Machine-learning estimates for possibly hypothetical materials (not calculations):

With ML-r2SCAN with HSE06 band edges, we obtain for HfOs on Cd2SeTe(110) (remark: this method failed a lab check) an n-SBH of -0.29 eV.
Calculations on Immm LiC(011) on P63/mmc LaSeF(0001) with ML-r2SCAN+rVV10 (remark: this method failed a lab check) yield a work of separation of 0.81 J/m2.